Predictions of a model fitted to DFT (not simulated directly).

Calculations on a film of MgMoN2 (0001) on Cu2CdGeS4 (010), fit 2 with ML-r²SCAN+rVV10 with HSE06 band edges yield a barrier height for holes going from MgMoN2 to Cu2CdGeS4 of 1.53 eV.
With ML-r²SCAN+rVV10 with HSE06 band edges, we obtain for a film of SiC2N4 (100) on ZnTe (110) a barrier height for holes going from SiC2N4 to ZnTe of -1.83 eV.
Calculations on P-3m1 BaMg2As2(0001) on P2/c LuTaO4(010) with ML-r²SCAN+rVV10 with HSE06 band edges yield a barrier height for holes going from BaMg2As2 to LuTaO4 of 4.68 eV.
Calculations on a film of Sc2O2S (0001) on cubic C (111) with ML-r²SCAN+rVV10 with HSE06 band edges yield a barrier height for holes going from Sc2O2S to C of -0.52 eV.
Calculations on Pa-3 MgTe2(110) on P4/nmm BiOF(001) with ML-r²SCAN+rVV10 with HSE06 band edges yield a barrier height for holes going from MgTe2 to BiOF of 3.20 eV.
With ML-r²SCAN+rVV10 with HSE06 band edges, we obtain for a film of PbS (100) on hexagonal CdSe (10-10) a barrier height for holes going from PbS to CdSe of 0.89 eV.
With ML-r²SCAN+rVV10 with HSE06 band edges, we obtain for a film of Te (10-10) on HoSI (001) [P4/nmm] (remark: 4f levels left out) a barrier height for holes going from Te to HoSI of 1.98 eV.
Calculations on a film of monoclinic Ga2O3 (100) on hexagonal MoTe2 (0001) with ML-r²SCAN+rVV10 with HSE06 band edges yield a barrier height for holes going from Ga2O3 to MoTe2 of -2.80 eV.
With ML-r²SCAN+rVV10 with HSE06 band edges, we obtain for a film of InSb (110) on InP (100), fit 2 a barrier height for holes going from InSb to InP of 0.80 eV.
Calculations on Fm-3m BaSe(100) on I41/amd ScVO4(101) with ML-r²SCAN+rVV10 with HSE06 band edges yield a barrier height for holes going from BaSe to ScVO4 of 2.84 eV.
Calculations on a film of SiB3 (110) on Si (111) with ML-r²SCAN+rVV10 with HSE06 band edges yield a barrier height for holes going from SiB3 to Si of -0.64 eV.
Calculations on a film of Ba2ZnO3 (010) on CuInS2 (101) with ML-r²SCAN+rVV10 with HSE06 band edges yield a barrier height for holes going from Ba2ZnO3 to CuInS2 of 0.12 eV.
With ML-r²SCAN+rVV10 with HSE06 band edges, we obtain for a film of Y3TaO7 (110) on YF3 (111) a barrier height for holes going from Y3TaO7 to YF3 of 3.19 eV.
Calculations on a film of MgBe2N2 (0001) on Ca4Bi2O (001) with ML-r²SCAN+rVV10 with HSE06 band edges yield a barrier height for holes going from MgBe2N2 to Ca4Bi2O of -2.30 eV.
With ML-r²SCAN+rVV10 with HSE06 band edges, we obtain for a film of BaO (100) on PbBrF (001) a barrier height for holes going from BaO to PbBrF of 2.81 eV.
Calculations on a film of BaZnOS (010) on AgGaTe2 (103) with ML-r²SCAN+rVV10 with HSE06 band edges yield a barrier height for holes going from BaZnOS to AgGaTe2 of -1.55 eV.